Machine-learning estimates, not calculations

Task: estimate the ML-estimated HSE06 result for the hafnium–beryllium complex (Hf_Zr–Be_Zr) in monoclinic ZrO₂ (P2₁/c, No. 14).
Answer: E_b (positive if bound) for Fermi energy at mid-gap 0.08 eV

Task: estimate the ML-HSE06 result for F on C's site next to interstitial H in C (Fd-3m).
Answer: E_b (positive if bound) for (F_C-Hᵢ)¹⁻ from F_C¹⁻ + Hᵢ⁰ 4.1 eV

Task: estimate the ML-HSE06 result for the vacancy–strontium complex (Va_C–Sr_C) in 4H-SiC (remark: shallow levels aren't counted).
Answer: (2+/3+) thermodynamic transition level below the conduction band edge 2.87 eV

Task: estimate the ML-HSE06 result for Ga on Si's site next to Ge on Si's site in β-Si3N4 (P63/m).
Answer: E_b (positive if bound) for Fermi energy at the conduction band edge -0.85 eV

Task: estimate the ML-predicted HSE06 result for F on O's site next to In on Be's site in wurtzite BeO (P63mc) (remark: shallow levels aren't counted).
Answer: (0/2+) thermodynamic transition level above the valence band edge 5.6 eV

Task: estimate the ML-estimated HSE06 result for the potassium–rhenium complex (Kᵢ–Re_Si) in α-quartz SiO₂ (P3₂21, No. 154).
Answer: E_b (positive if bound) for (Re_Si-Kᵢ)¹⁻ from Re_Si⁰ + Kᵢ¹⁻ 1.68 eV

Task: estimate the ML-predicted HSE06 result for Ga on Zr's site next to Si on Zr's site in HfZrO4 (Pc) (an ordered alloy).
Answer: E_b (positive if bound) for Fermi energy at the conduction band edge -0.23 eV

Q: What does ML-predicted HSE06 give for the titanium–copper complex (Ti_Mo–Cu_Mo) in 2H-MoS₂ (P6₃/mmc, No. 194)?
A: The E_b (positive if bound) for (Cu_Mo-Ti_Mo)⁰ from Cu_Mo⁰ + Ti_Mo⁰ is 0.43 eV.